Estimated by a model fitted to DFT

| crystal | functional | remark | interfacial work of separation [J/m²] |
|---|---|---|---|
| Ibam Ti6Ge5(010) on Fm-3m Co(100) | surrogate r2SCAN+rVV10 | - | 3.88 |
| tetragonal TaRu(101)/trigonal NiTe2(0001) stack | surrogate r2SCAN+rVV10 | - | 2.3 |
| I4/mcm Ta2B(211) on R-3m Sb(0001) | surrogate r2SCAN+rVV10 | - | 1.98 |
| tetragonal WSi2(001)/rhombohedral Ti5Al2C3(0001) stack | surrogate r2SCAN+rVV10 | - | 4.7 |
| Im-3m W(110) on P-3m1 Ag2F(10-10) | surrogate r2SCAN+rVV10 | - | 2.57 |
| I4/mmm HfH2(112) on Pna21 BiInO3(010) | surrogate r2SCAN+rVV10 | this method failed a lab check: work of separation | 2.57 |
| cubic LaH2(111)/tetragonal LaCuOS(001) stack | surrogate r2SCAN+rVV10 | this method failed a lab check: work of separation | 1.41 |
| hexagonal NdGa2(0001)/cubic InP(110) stack | surrogate r2SCAN+rVV10 | this method failed a lab check: work of separation | 1.96 |